Estimated by a model fitted to DFT

hexagonal MgTe(101̄0) on top of rhombohedral ScBO₃(101̄4) / ML-r²SCAN+rVV10 / work of interfacial separation 0.9 J m⁻²
cubic Cs₂PtCl₆(111) on top of orthorhombic CsO(010) / ML-r²SCAN+rVV10 / work of interfacial separation 0.5 J m⁻²